{"formula": "monolayer HfS2 on NiSi2(111)", "xc": "ML-r2SCAN+rVV10", "rigid work of separation [J m-2]": 0.51}
{"formula": "Ba₅Zr₃Ti₂Ag₁₀S₂₀", "sg": "Cc, #9", "xc": "ML-r²SCAN", "remark": "without LO-TO splitting", "highest phonon wavenumber at q = 0 (without LO–TO splitting) [cm^-1]": 420}